Learned estimates of DFT results for materials that may not exist

1. Ba2SrTeO6 (space group No. 12): ML-r2SCAN CBM effective mass 0.5 m_0
2. Y2Se3O12 (space group No. 60): ML-r2SCAN CBM effective mass 0.7 m_0
3. K4Hf2CoBi2IrPt2 (space group No. 146): ML-r2SCAN CBM effective mass 0.8 m_0
4. BiNb3F18 (space group No. 165): ML-r2SCAN+rVV10 CBM effective mass 18 m_0
5. Cs4MnGe3Br12 (space group Im-3m): ML-r2SCAN+U+rVV10 CBM effective mass 0.3 m_0
6. CaScF5 (space group No. 15): ML-r2SCAN CBM effective mass 10 m_0
7. TlSmW2O8 (space group No. 15): ML-r2SCAN+rVV10 CBM effective mass 2.5 m_0
8. Mg3SiAg6Ge2O12 (space group No. 2): ML-r2SCAN CBM effective mass 0.5 m_0
9. Dy3CuGeS7 (space group No. 173): ML-r2SCAN CBM effective mass 0.8 m_0
10. SrCu(PO4)F (space group No. 19): ML-r2SCAN+U CBM effective mass 17 m_0
11. AgAs15O40 (space group No. 5): ML-r2SCAN CBM effective mass 3 m_0
12. CsAs3O8 (space group No. 15): ML-r2SCAN CBM effective mass 0.5 m_0
13. RaPbO2 (space group No. 15): ML-r2SCAN, over all directions CBM effective mass 0.5 m_0
14. Sr2BiAlO5 (space group Pc): ML-r2SCAN CBM effective mass 1.0 m_0
15. LuInH2O4 (space group No. 62): ML-r2SCAN CBM effective mass 0.4 m_0
16. Na8RuO6 (space group No. 148): ML-r2SCAN CBM effective mass 16 m_0